Learned estimates of DFT results for materials that may not exist (not first-principles results)

ML-RPBE predicts that the HfNb3C2(0001) surface [P-3m1, No. 164] has a ΔE_N (RPBE) of -2.38 eV.

ML-DFT (r2SCAN) gives the Hf5Ga2C3(0001) surface [R-3m, No. 166] a CO adsorption energy using the regularized-restored SCAN (r²SCAN) functional of -3.29 eV.

ML-DFT (r2SCAN) gives the (010) surface of Y2Ni2Al [Cmmm] an O adsorption energy (r2SCAN) of -2.57 eV.

ML-RPBE gives the Ti5N8(001) surface [C2/m, No. 12] a DFT-RPBE CO adsorption energy of -0.54 eV.

ML-RPBE predicts that the (10-13) surface of YIr3Si2 [P6/mmm] has a ΔE_O (RPBE) of -0.90 eV.

ML-DFT (r2SCAN) predicts that the Np5PSe4(310) surface [I4/m, No. 87] has a H adsorption energy (r2SCAN) of -0.04 eV.

ML-BEEF-vdW, on RPBE's structures predicts that the Ba2AgCd(100) surface [Amm2, No. 38] has a H adsorption energy (BEEF-vdW) of -0.35 eV.

ML-DFT (r2SCAN) predicts that the Ti6Nb5Au(-111) surface [P-1, No. 2] has a H adsorption energy (r2SCAN) of -1.23 eV.

ML-RPBE predicts that the Fe2Al5(0001) surface [P6_3/mmc, No. 194] has a ΔE_Cl (RPBE) of -1.81 eV.

an ML model of the study of adsorption in HSE06 (starting from r2SCAN's structures) predicts that the Co3RhPt4(021) surface [Pmma, No. 51] has an oxygen adsorption energy calculated with the HSE06 hybrid functional of 0.47 eV.

an ML model of the study of adsorption in HSE06 (starting from r2SCAN+rVV10's structures) gives the (110) surface of LaNi2Cu2Al [Cmmm] an energy of adsorption of H2O from the Heyd–Scuseria–Ernzerhof (HSE06) functional of -0.77 eV.

ML-RPBE gives the Sr2USn4Pt4Au(11-28) surface [P-6m2, No. 187] a ΔE_O (RPBE) of -1.43 eV.